Estimated by a model fitted to DFT

compound & space group & system & theory & result \\
\hline
wurtzite ZnO & - & Y-on-Zn substitution and the Y-on-Zn substitution side by side & ML-predicted HSE06 & binding energy (positive if they attract) (Y_Zn(+1) + Y_Zn(+1) → Y_Zn–Y_Zn(+2)) -0.44 eV \\
rutile SnO2 & P42/mnm & C substituting for Sn adjacent to Li on the Sn sublattice & estimated HSE06 & neutral-state association energy 1.72 eV \\
HfZrO4 & Pc & 1NN complex of S on the O sublattice with B on the Zr sublattice, an ordered alloy & ML-HSE06 & pair binding energy (B_Zr(+1) + S_O(+6) → B_Zr–S_O(+7)) 4.79 eV \\
monoclinic HfO2 & - & Ta on the Hf sublattice directly beside an interstitial C atom & estimated HSE06 & binding energy of the complex formed via Ta_Hf(+1) + C_i(-2) → Ta_Hf–C_i(-1) 1.18 eV \\
HfSiO4 & I41/amd & Cl-on-O substitution adjacent to a single B atom replacing Si & ML-HSE06 & binding energy, neutral complex from neutral partners 7.07 eV \\
zinc-blende GaP & - & vacancy of P next to interstitial Cl & ML-estimated HSE06 & binding energy (positive if they attract) (between neutral defects) 2.43 eV \\
zinc-blende SiGe & - & one Cu atom in an interstitial position and substitutional B on the Si site side by side, an ordered alloy & estimated HSE06 & neutral binding energy 1.61 eV \\
tetragonal SrTiO3 & - & Fe on the Ti sublattice next to substitutional Ni on the Sr site & ML-HSE06 & association energy for Fe_Ti(+1) + Ni_Sr(+1) → Fe_Ti–Ni_Sr(+2) 0.16 eV \\
wurtzite AlN & P63mc & Ti on the Al sublattice in the first coordination shell of a single Cl atom replacing N & ML-estimated HSE06 & neutral-state association energy 1.46 eV \\
wurtzite GaN & - & Br_N-Re_Ga complex & ML-HSE06 & association energy for Br_N(+2) + Re_Ga(0) → Br_N–Re_Ga(+2) 0.51 eV \\
4H-SiC & - & Sc in place of one Si atom next to a Fe interstitial & surrogate HSE06 & pair binding energy at total charge -1 0.47 eV \\
2H-MoS2 & - & S_i defect next to La at a site normally held by Mo & surrogate HSE06 & energy lowering upon pairing, La_Mo(-1) + S_i(0) → La_Mo–S_i(-1) 0.54 eV \\
bixbyite In2O3 & Ia-3 & Zn on In's site next to interstitial Fe & ML-HSE06 & binding energy of the +3 complex 1.39 eV \\
silicon & - & one Co atom in an interstitial position paired with interstitial Co at nearest-neighbour distance & surrogate HSE06 & binding energy (positive if they attract) (Co_i(+1) + Co_i(+1) → Co_i–Co_i(+2)) -0.26 eV \\
zinc-blende GaAs & F-43m & nearest-neighbour pair of Si at a site normally held by Ga and substitutional Br on the As site & estimated HSE06 & binding energy (positive if they attract) (Br_As(0) + Si_Ga(+1) → Br_As–Si_Ga(+1)) 0.24 eV \\
InGaZnO4 & P2/m & Sn at a site normally held by Ga and substitutional Lu on the Zn site on neighbouring sites, an ordered alloy & surrogate HSE06 & binding energy (positive if they attract) (between neutral defects) -0.3 eV \\